Surrogate-model predictions

We ran surrogate r2SCAN+rVV10 on Pm-3m SrTl(111) on Fm-3m Au(110) and found that its work of separation is 2.49 J/m².
We ran surrogate r2SCAN+rVV10 on the interface between Co(0001) and Ta₂Si(101) (remark: this method has passed no lab check, and failed one on pairs that react) and found that its work of separation is 4.16 J/m².
We ran surrogate r2SCAN+rVV10 on a fcc Ac(111)/tetragonal PbTiO₃(100) stack (remark: this method failed a lab check: work of separation) and found that its work of separation is 2.24 J/m².
We ran surrogate r2SCAN+rVV10 on a C15 ZrW₂(110)/bcc Cr(110) stack and found that its work of separation is 4.61 J/m².
When Pm-3n W(100) on Fm-3m ScS(100) is calculated with surrogate r2SCAN+rVV10, the work of separation is 3.43 J/m².
We ran surrogate r2SCAN+rVV10 on an orthorhombic MoP₂(021)/hexagonal Ti₂GaC(101̄0) stack and found that its work of separation is 1.94 J/m².
When an orthorhombic Fe₃Al₂Si₄(001)/hexagonal Ti₂InN(0001) stack is calculated with surrogate r2SCAN+rVV10, the work of separation is 4.31 J/m².
When a rutile RuO₂(110)/cubic LaSe(100) stack is calculated with surrogate r2SCAN+rVV10, the work of separation is 3.45 J/m².